Estimates for ideal, clean interfaces

crystal, method, remark, result
AlSb(111)A on a PbSe(111) substrate, ML-r2SCAN+rVV10, -, work of separation (WoS) 1 J/m²
TaO2(100) on a TaSb2(001) substrate, ML-r2SCAN+rVV10, -, work of separation (WoS) 2.11 J/m²
GaF3(01-12) on an AlInN2(010) [wurtzite (10-10)] substrate, ML-r2SCAN+rVV10, -, work of separation (WoS) 1.18 J/m²
P63/mmc Dy(0001) on P63/mmc GaSe(0001), ML-r2SCAN+rVV10, this method failed a lab check: work of separation, work of separation (WoS) 1.55 J/m²
Ta(111) on a CoSn2(101) substrate, ML-r2SCAN+rVV10, -, work of separation (WoS) 3.35 J/m²
Fm-3m K2Te(111) on P2/c NiWO4(120), ML-r2SCAN+rVV10, -, work of separation (WoS) 0.81 J/m²
TiAl(101) on a Ba2MgWO6(110) substrate, ML-r2SCAN+rVV10, this method failed a lab check: work of separation, work of separation (WoS) 1.7 J/m²
BaAg5(0001) on a Ti2AlC(0001) substrate, ML-r2SCAN+rVV10, -, work of separation (WoS) 3.09 J/m²
Ce(111) on a TaB(111) substrate, ML-r2SCAN+rVV10, "this method has passed no lab check, and failed one on pairs that react", interfacial cleavage energy 3.6 J/m²
Ti2AlC(0001) on a ZrSiSe(001) substrate, ML-r2SCAN+rVV10, -, work of separation (WoS) 2.82 J/m²
P6/mmm YCu5(0001) on P-31c Ti6O(0001), ML-r2SCAN+rVV10, -, work of separation (WoS) 4.21 J/m²
AlN(10-10) on a NiTiO3(10-11) substrate, ML-r2SCAN+rVV10, -, work of separation (WoS) 2.15 J/m²
TiSe2(0001) on a Mo3B2(110) substrate, ML-r2SCAN+rVV10, -, work of separation (WoS) 2.27 J/m²
Zr(0001) on a Ni2B(101) substrate, ML-r2SCAN+rVV10, "this method has passed no lab check, and failed one on pairs that react", interfacial cleavage energy 4.71 J/m²
Fm-3m Li3Sb(111) on R-3c InBO3(10-14), ML-r2SCAN+rVV10, -, work of separation (WoS) 1.33 J/m²
TaMoN(001) on a CuInTe2(001) substrate, ML-r2SCAN+rVV10, this method failed a lab check: work of separation, work of separation (WoS) 0.91 J/m²